Estimates for ideal, clean interfaces

P63mc Ru7B3(0001) on P6/mmm LaGa2(0001) was studied in ML-estimated r2SCAN+rVV10, where its work of separation equals 3.92 J/m2.
Within ML-estimated r2SCAN+rVV10, Co(0001)/scheelite-type SrMoO₄(001) (remark: this method failed a lab check: a work of adhesion's change between two substrates) is found to have a work of separation of 0.97 J/m2.
Within ML-estimated r2SCAN+rVV10, Pm-3m SrHg(100) on F-43m GaP(100) (remark: this method failed a lab check: work of separation) is found to have a work of separation of 2.38 J/m2.
Within ML-estimated r2SCAN+rVV10, Ti(0001) on a CaIn₂P₂(101̄0) substrate (remark: this method failed a lab check: work of separation) is found to have a work of separation of 2.24 J/m2.
Within ML-estimated r2SCAN+rVV10, YGe(111) on a CaF₂(111) substrate (remark: this method failed a lab check: work of separation) is found to have a work of separation of 0.72 J/m2.
Within ML-estimated r2SCAN+rVV10, Hf(0001) on a CaO₂(001) substrate (remark: this method failed a lab check: work of separation) is found to have a work of separation of 9.77 J/m2.
LaRh₂(111) on a Be(0001) substrate was studied in ML-estimated r2SCAN+rVV10, where its work of separation equals 2.85 J/m2.
I4/mcm Ta2B(001) on Pm-3m ScPd3(110) was studied in ML-estimated r2SCAN+rVV10, where its work of separation equals 4.44 J/m2.